{"formula": "zinc chloride (100)/SiGe (110) heterojunction", "xc": "ML-r2SCAN+rVV10 with HSE06 band edges", "ΔEv (film relative to the substrate) [eV]": -3.57}
{"formula": "TiPtSn (110)/MgSe2 (110) heterojunction", "xc": "ML-r2SCAN+rVV10 with HSE06 band edges", "ΔEv (film relative to the substrate) [eV]": 1.18}
{"formula": "KLaO2 (10-14)/silver aluminate (10-10) heterojunction", "xc": "ML-r2SCAN+rVV10 with HSE06 band edges", "ΔEv (film relative to the substrate) [eV]": 0.90}
{"formula": "SrMg2Bi2 (10-11)/lanthanum borate (011) heterojunction", "xc": "ML-r2SCAN+rVV10 with HSE06 band edges", "ΔEv (film relative to the substrate) [eV]": 4.75}
{"formula": "iron diselenide (010)/tin selenide (100) [Pnma] heterojunction", "xc": "ML-r2SCAN+rVV10 with HSE06 band edges", "ΔEv (film relative to the substrate) [eV]": -0.26}
{"formula": "HgCdTe2 (001) [zincblende (100)]/rubidium selenide (110) heterojunction", "xc": "ML-r2SCAN+rVV10 with HSE06 band edges", "ΔEv (film relative to the substrate) [eV]": 0.54}
{"formula": "strontium nitride iodide (10-14)/chromium tribromide (0001) heterojunction", "xc": "ML-r2SCAN+rVV10 with HSE06 band edges", "ΔEv (film relative to the substrate) [eV]": 1.63}
{"formula": "aluminum arsenide (110)/platinum disulfide (0001) heterojunction", "xc": "ML-r2SCAN+rVV10 with HSE06 band edges", "ΔEv (film relative to the substrate) [eV]": 0.04}
{"formula": "rubidium bromide (100)/Ho2O2Se (0001) heterojunction", "xc": "ML-r2SCAN+rVV10 with HSE06 band edges", "remark": "4f levels left out", "ΔEv (film relative to the substrate) [eV]": -2.43}
{"formula": "Pnma CaTiO3(001) on R-3m SrCN2(01-12)", "xc": "ML-r2SCAN+rVV10 with HSE06 band edges", "ΔEv (film relative to the substrate) [eV]": -1.18}
{"formula": "gadolinium titanate (100)/silicon (100) heterojunction, fit 4", "xc": "ML-r2SCAN+rVV10 with HSE06 band edges", "remark": "4f levels left out", "ΔEv (film relative to the substrate) [eV]": -3.49}
{"formula": "cubic germanium telluride (110)/ScAlN2 (100) [wurtzite (11-20)] heterojunction", "xc": "ML-r2SCAN+rVV10 with HSE06 band edges", "ΔEv (film relative to the substrate) [eV]": 2.26}
{"formula": "RbDyO2 (10-11)/boron phosphide (110) heterojunction", "xc": "ML-r2SCAN+rVV10 with HSE06 band edges", "remark": "4f levels left out", "ΔEv (film relative to the substrate) [eV]": -1.12}
{"formula": "Fm-3m BaO(100) on R-3c InF3(10-14)", "xc": "ML-r2SCAN+rVV10 with HSE06 band edges", "ΔEv (film relative to the substrate) [eV]": 5.27}
{"formula": "AlWO4 (20-1)/lithium orthoniobate (110) heterojunction", "xc": "ML-r2SCAN+rVV10 with HSE06 band edges", "ΔEv (film relative to the substrate) [eV]": 0.55}
{"formula": "strontium fluoride (111)/calcium oxide (100) heterojunction", "xc": "ML-r2SCAN+rVV10 with HSE06 band edges", "ΔEv (film relative to the substrate) [eV]": -4.01}